ML estimates for possibly hypothetical materials (not calculations):

Cs2Tl2US4 (C2/m) | ML-r²SCAN+rVV10 | hole effective mass m_h* 6.2 mₑ
amorphous 79SiO2–18.5HfO2–2.6B2O3 (mol%) | ML-r²SCAN+rVV10 (remark: a learned potential made the glass) | elastic modulus (E) 66 GPa
amorphous In51Zn27Sn15Zr7 oxide | ML-r²SCAN+rVV10 (remark: a learned potential made the glass) | elastic modulus (E) 110 GPa
K2CuF8 (C2/m) | ML-r²SCAN | bulk elastic modulus 21.6 GPa
CaDyAlPbO5 (#12) | ML-r²SCAN+rVV10 | average LTC at 300 K excluding isotope scattering, from r2SCAN Boltzmann transport calculations 2.27 W m-1 K-1
EuGaO3 (#62) | ML-r²SCAN | shear modulus μ 91 GPa
amorphous Al53Si41B6 oxynitride with 32% N | ML-r²SCAN+rVV10 (remark: a learned potential made the glass) | formation energy E_f -2.39 eV per atom
BiO (Pmmn) | ML-PBEsol | bulk elastic modulus 44.8 GPa